α-Li3N(11-20)/tetragonal SrMoO4(001) junction by ML-r²SCAN+rVV10 (remark: this method failed a lab check) => work of separation W_sep 1.1 J/m2